A fitted model's guesses for real and hypothetical materials

We ran ML-r²SCAN on the (010) facet of lanthanum tantalum oxide La3TaO7 [Pnma, no. 62] (from the bulk band edges) and found that its ionization energy is 3.73 eV.

When the (0001) surface of AgSn2(PO4)3 [R-3] (from the bulk band edges) is calculated with ML-r2SCAN+U, the ionization energy is 7.06 eV.

When the (101) facet of strontium cobalt vanadium oxide SrCo2V2O8 [I41/acd, no. 142] (from the bulk band edges) is calculated with ML-r2SCAN+U, the ionization energy is 6.32 eV.

We ran ML-HSE06 on the (10-10) facet of gadolinium chloride GdCl3 [P-3c1, no. 165] (from the bulk band edges) and found that its ionization energy is 9.01 eV.

We ran ML-HSE06 on PdGeSeS2(100) surface [C2/m, no. 12] (from the bulk band edges) and found that its ionization energy is 6.44 eV.

We ran ML-r²SCAN on the (130) facet of bismuth copper titanium oxide BiCuTiO4 [Cmcm, no. 63] (from the bulk band edges) and found that its ionization energy is 4.66 eV.

We ran ML-r²SCAN on the (131) facet of strontium scandium gallium sulfide Sr2ScGaS5 [Cmc21, no. 36] (from the bulk band edges) and found that its ionization energy is 5.72 eV.

We ran ML-HSE06 on Th2Zr7TiPb7O34(151) surface [Cmmm, no. 65] (from the bulk band edges) and found that its ionization energy is 7.70 eV.

We ran ML-HSE06 on the (110) surface of Zn2MoO4 [C2/c] (from the bulk band edges) and found that its ionization energy is 5.40 eV.

When the (10-14) surface of CuPtF6 [R-3] (from the bulk band edges) is calculated with ML-HSE06, the ionization energy is 9.63 eV.

We ran ML-HSE06 on the (010) facet of cobalt vanadium niobium oxide CoVNbO7 [P-1, no. 2] (from the bulk band edges) and found that its ionization energy is 8.62 eV.

When the (110) surface of Tl3TaS4 [I-43m] (from the bulk band edges) is calculated with ML-HSE06, the ionization energy is 5.81 eV.

When the (10-1) facet of Bi2(SO3)2(SO4) [C2/c, no. 15] (from the bulk band edges) is calculated with ML-r²SCAN, the ionization energy is 7.34 eV.

When the (111) surface of Ba2UO2(AsO4)2 [P-1] (from the bulk band edges) is calculated with ML-HSE06, the ionization energy is 8.29 eV.

We ran ML-HSE06 on the (0001) facet of strontium magnesium arsenide SrMg2As2 [P-3m1, no. 164] (from the bulk band edges) and found that its ionization energy is 4.09 eV.

When the (001) facet of strontium rhodium fluoride Sr2RhF7 [P21/c, no. 14] (from the bulk band edges) is calculated with ML-HSE06, the ionization energy is 6.97 eV.

We ran ML-r²SCAN on the (001) facet of neodymium bismuth sulfide NdBiS3 [Pnma, no. 62] (from the bulk band edges) (remark: 4f levels left out) and found that its ionization energy is 5.88 eV.

When the (111) facet of calcium zirconium oxide Ca2ZrO4 [Fddd, no. 70] (from the bulk band edges) is calculated with ML-r²SCAN, the ionization energy is 4.31 eV.

We ran ML-HSE06 on the (001) surface of Rb2Ba22Si8O39 [P2/m] (from the bulk band edges) and found that its ionization energy is 3.55 eV.

When the (11-20) surface of AgMgScSe3 [R3m] (from the bulk band edges) is calculated with ML-HSE06, the ionization energy is 5.71 eV.

We ran ML-r²SCAN on the (110) surface of Mg2Cd2Te3Se [C2] (from the bulk band edges) and found that its ionization energy is 5.94 eV.

When the (111) facet of copper tin oxide CuSnO3 [Cc, no. 9] (from the bulk band edges) is calculated with ML-r2SCAN+rVV10, the ionization energy is 6.45 eV.

We ran ML-r2SCAN+rVV10 on Rb2O2·8H2O(001) surface [C2/c, no. 15] (from the bulk band edges) and found that its ionization energy is 5.23 eV.

When the (3-1-24) facet of aluminum iridium fluoride AlIrF6 [R-3, no. 148] (from the bulk band edges) is calculated with ML-r²SCAN, the ionization energy is 7.77 eV.